# Learned estimates of DFT results for materials that may not exist

## K₃AgSr₂F₈ (space group #164)
ML-r²SCAN shifted to the HSE06 gap results
estimated absorption onset relative to the band gap: 1.32 eV